Estimated by a model fitted to DFT

Formula	Space group	Case	Functional	Remark	Transition level above valence band (-2/-4) [eV]
monoclinic HfO2	P21/c	Na on Hf's site next to P on O's site	ML-estimated HSE06 hybrid DFT	shallow levels aren't counted	3.54